Values estimated by a neural network for materials that may not exist (not calculations)

Calculations on tetragonal HfIn12Mg3 in P4/mmm, tetragonal with ML-DFT-r2SCAN yield a states at the Fermi level of 0.417 per eV per atom.

With ML-DFT-r2SCAN, we obtain for Sc12Al3Cr2Pd3C9 in R3m a mean interband ε2 from 800 to 2500 nm of 26.0.

With ML-DFT-r2SCAN, we obtain for hexagonal B6Ba2FLi3O12 in P6_3/m, hexagonal a volume of 11.4 Å³/atom.

Calculations on monoclinic GaRuSr2 in P2_1/m, monoclinic with ML-DFT-r2SCAN yield an interband ε2 (5 eV) of 3.03.

With ML-DFT-r2SCAN, we obtain for ZrIrCuIn in F-43m a reflectance (dip in reflectance) of 40.0 %.

With ML-DFT-r2SCAN, we obtain for orthorhombic Ag3AuCa16P9Sb3 in Fdd2, orthorhombic a hole density of states mass of 1.85 m_e.

With ML-DFT-r2SCAN, we obtain for triclinic Ge3Se4 in P-1, triclinic a gap slope with pressure of -146 meV/GPa.

With ML-r2SCAN+rVV10, we obtain for BaSb2Se4 in C2/m a mean sound speed of 1.49 km/s.

Calculations on orthorhombic GaY3Zn in Cmcm, orthorhombic with ML-DFT-r2SCAN yield an interband ε2 (0.5 eV) of 37.3.

With ML-r2SCAN+rVV10, we obtain for orthorhombic AlGaS4Sb2Se4 in I222, orthorhombic an estimated least direct gap of 1.59 eV.

Calculations on triclinic GaS3SbTe in P1, triclinic with ML-r2SCAN+rVV10 yield a distance to the next valence band of 0.364 eV.

With ML-DFT-r2SCAN, we obtain for orthorhombic Cr3Th in Cmmm, orthorhombic an interband ε2 (0.5 eV) of 54.